Surrogate-model predictions

Compound & Functional & W_sep [J/m²] \\
\hline
Fm-3m lanthanum monoselenide (100)/Fd-3m iron(II,III) oxide (111) junction & ML-estimated r2SCAN+rVV10 & 2.2 \\